Machine-learning estimates, not calculations

## I4/mcm Hf2Si(101) on Fd-3m LaMg2(110)
estimated r2SCAN+rVV10 results
work of separation: 2.28 J/m2

## Pnma ZrGe(010) on Fm-3m TbTe(100)
estimated r2SCAN+rVV10 results
work of separation: 1.33 J/m2